Estimates, from a fitted model

For each compound: ML-estimated bulk modulus [GPa]; ML-estimated thermal conductivity κ [W/(cm K)]; ML-estimated Debye temperature θ_D [kelvins]; ML-estimated volume per atom [Å³]
Se0.03S0.97 9.8 0.0160 183 25.8
Y5W2H12 91 0.050 412 11.15
S4Sc2Sn 66 0.0176 325 21.8
dysprosium praseodymium tin oxide Dy1.7Pr0.3Sn2O7 196 0.0245 498 12.81
intermetallic Ta0.9Sc0.1Al3 128 0.140 520 16.05
vanadium lead zinc oxide VPb0.2Zn0.8O3 183 0.0238 514 10.54
NaBSi2O6 83 0.0332 661 11.03
PdPt2Se6 51 0.0410 207 20.4